Calculated results with some random noise added

β-gallium sesquioxide, Si_{Ga}-V_{Ga} by approximate HSE06 (remark: Si_Ga–v_Ga can rearrange into a lower defect; v_Ga can rearrange into a lower defect) => complex binding energy (positive = bound) for Si_{Ga}^{+} + V_{Ga}^{3-} -> (Si_{Ga}-V_{Ga})^{2-} 1.42 eV
corundum (aluminum(III) oxide), C_{Al}-Y_{Al} by approximate HSE06 (remark: C_Al–Y_Al(-5) can rearrange into a lower defect; C_Al–Y_Al(-5) has rearranged away from the named sites; the host may rearrange around C_Al–Y_Al(-5); C_Al–Y_Al(-5) may not be converged; the host may rearrange around C_Al(-3)) => complex binding energy (positive = bound) for Fermi level at the conduction band minimum 3.83 eV
4H-SiC in P63mc, B on C's site next to a vacancy of Si by approximate HSE06 (remark: B_C–v_Si can rearrange into a lower defect; v_Si can rearrange into a lower defect) => complex binding energy (positive = bound) for B_{C}^{-} + V_{Si}^{2-} -> (B_{C}-V_{Si})^{3-} -0.24 eV
α-quartz silicon(IV) oxide, F_{O}-V_{O} by approximate HSE06 => (+/0) level relative to the valence band maximum 4.58 eV
monoclinic HfO2 in P21/c, Mg on Hf's site next to Ta on Hf's site by approximate HSE06 => (-/2-) level relative to the valence band maximum 5.13 eV
monoclinic ordered Hf0.5Zr0.5O2 in Pc, La_{Zr}-N_{O}, chemically ordered alloy by approximate HSE06 => (+/0) level relative to the valence band maximum 2.03 eV
bixbyite diindium trioxide in Ia-3, interstitial Fe diffusion, +3 charge state, unpaired electrons: 5 by approximate r2SCAN => three-dimensional migration energy 1.03 eV
ZB gallium monoarsenide, As_{Ga}-Sn_{Ga} by approximate HSE06 => (+/0) level relative to the valence band maximum 1.05 eV
wurtzite gallium mononitride in P6_3mc, Ca_{Ga}-Zn_{Ga} by approximate HSE06 (remark: the host may rearrange around Ca_Ga–Zn_Ga(+1)) => (+/-) level's depth below the conduction band minimum 3.05 eV
wurtzite AlN in P63mc, O on N's site next to S on N's site by approximate HSE06 (remark: at or just beyond a band edge in HSE06) => (0/-) level relative to the valence band maximum 5.78 eV
rhombohedral lanthanum aluminium oxide in R-3c, interstitial K diffusion, +1 charge state by approximate r2SCAN => three-dimensional migration energy 1.09 eV
monoclinic ZrO2 in P21/c, Ga on Zr's site next to Ta on Zr's site by approximate HSE06 => (0/-) level relative to the valence band maximum 4.54 eV
β-trisilicon tetranitride, C_{Si}-V_{Si} by approximate HSE06 (remark: C_Si–v_Si can rearrange into a lower defect; v_Si can rearrange into a lower defect) => complex binding energy (positive = bound) for neutral defects 2.27 eV
monoclinic indium gallium zinc oxide (InGaZnO4) in P2/m, Si_{Ga}-V_{Ga}, chemically ordered alloy by approximate HSE06 (remark: the host may rearrange around Si_Ga–v_Ga(+1); Si_Ga–v_Ga can rearrange into a lower defect) => (+/2-) level relative to the valence band maximum 1.15 eV
hexagonal lanthanum sesquioxide in P-3m1, H_{i}-O_{i} by approximate HSE06 => complex binding energy (positive = bound) for H_{i}^{+} + O_{i}^{+} -> (H_{i}-O_{i})^{2+} 0.17 eV
cubic Y2O3 in Ia-3, Y vacancy by approximate HSE06 (remark: the host may rearrange around v_Y(+2); the host may rearrange around v_Y(+1); a lower state of v_Y(+2) may be missing) => (2+/+) level's depth below the conduction band minimum 4.88 eV
Si in Fd-3m, Co migration by the interstitial mechanism, diamond-cubic, charge +1, unpaired electrons: 2 by approximate r2SCAN => three-dimensional migration energy 0.12 eV
2H-WSe2 in P63/mmc, O on Se's site next to Ta on W's site by approximate HSE06 => complex binding energy (positive = bound) for Fermi level in the middle of the gap 0.46 eV
bulk 2H-tungsten(IV) sulfide in P6_3/mmc, interstitial Li diffusion, +1 charge state by approximate HSE06 => ΔE_m for migration in the (0 0 1) plane 0.39 eV